These calculated values have been blurred a little, so none is exact

Calculations on the Zr_Hf–F_i complex in monoclinic hafnia in P21/c with approximate HSE06 hybrid DFT (remark: Zr_Hf–F_i(+1) can rearrange into a lower defect; Zr_Hf–F_i can rearrange into a lower defect; F_i(+1) can rearrange into a lower defect; F_i can rearrange into a lower defect) yield an E_b (Zr_Hf⁰ + F_i⁺ ⇌ (Zr_Hf–F_i)⁺, positive = bound) of -0.15 eV.